Compound & Symmetry & System & Theory & IP [eV] \\
\hline
Sr6Bi2O11 & P1 & (111) surface & ML-r²SCAN+rVV10 & 4.5 \\
Ag4BiSb3S8 & C2221 & (010) surface & ML-r²SCAN+D4 & 5.3 \\
F3 Hg1 O1 (100) & Cmcm, orthorhombic & - & ML-r2SCAN & 8.3 \\
Ba3Ta2O8 & R-3m & (01-15) surface & ML-PBEsol & 6.1 \\
Ag2 Ca1 F4 (100) & Cmmm, orthorhombic & - & ML-r2SCAN & 6.3 \\
C5H5N3OS (010) & P2_1/c, monoclinic & - & ML-r2SCAN & 5.6 \\
Cs4GaAlSb2S2 & C2 & (100) surface & ML-r2SCAN & 2.2 \\
Bi2 Mg1 O4 (110) & P4_2/mbc, tetragonal & - & ML-r2SCAN & 5.8 \\
Ba1 Ca1 Li4 Mn1 N6 Si2 (001) & C2, monoclinic & - & ML-r2SCAN & 1.8 \\
MgZrN2 & I41/amd & (103) surface & ML-r2SCAN & 4.2 \\
Ac3 Ce1 Rb4 S8 (10-13) & P3m1, trigonal & - & ML-r²SCAN+rVV10 & 2.6 \\
Cd2 P2 Se3 Sr4 (01-13) & P-3m1, trigonal & - & ML-r²SCAN+rVV10 & 3.9 \\
Sr4Sc2Nb2O13 & P21 & (010) surface & ML-r2SCAN & 6.0 \\
Ca1 In2 Se6 Te1 (001) & C2/m, monoclinic & - & ML-r²SCAN+rVV10 & 5.7 \\
Cd30 Se32 Si1 (100) & P-43m, cubic & - & ML-r²SCAN+rVV10 & 5.6 \\
RaY2ZnO5 & Pnma & (011) surface & ML-r2SCAN & 4.5 \\
Be4Ni3Gd5O16 & C2/m & (111) surface & ML-r2SCAN & 5.4 \\
Ba2 I1 N1 (10-14) & R-3m, rhombohedral & - & ML-r2SCAN & 3.0 \\
Cs1 Se2 Sn1 (110) & C2/m, monoclinic & - & ML-r²SCAN+rVV10 & 4.0 \\
Bi6 O13 Si1 Tc1 (101) & I-4m2, tetragonal & - & ML-r2SCAN & 4.4 \\
Ga2 S3 (10-1) & P2_1/c, monoclinic & - & ML-r2SCAN & 6.5 \\
HgZnTe2 & R3m & (11-20) surface & ML-r²SCAN+rVV10 & 5.3 \\
La4 Mn1 O13 Si3 (20-21) & P6_3, hexagonal & - & ML-r2SCAN & 4.6 \\
wadeite-type Rb2HfSi3O9 (10-10) & - & - & ML-r2SCAN & 6.1 \\
Ba2 Mn1 Nb1 O6 (001) & I4/mmm, tetragonal & - & ML-r²SCAN+U+rVV10 & 3.7 \\
Fe2 O6 Sr3 (001) & I4/mmm, tetragonal & - & ML-r²SCAN+U & 4.1 \\
B26 C1 (001) & P-42m, tetragonal & - & ML-r2SCAN & 5.2 \\
Ca2 S4 Ti1 (111) & Pbam, orthorhombic & - & ML-r²SCAN+rVV10 & 5.1 \\
O6 Si1 Tc2 (110) & P4_2/mnm, tetragonal & - & ML-r2SCAN & 6.3 \\
N3 O2 Sb1 Ti2 (110) & Cmcm, orthorhombic & - & ML-r2SCAN & 6.1 \\
Al2 Be1 Te4 (100) & I-4, tetragonal & - & ML-r2SCAN & 5.5 \\
Ca3AlN3 & P21/c & (100) surface & ML-r²SCAN+rVV10 & 2.3 \\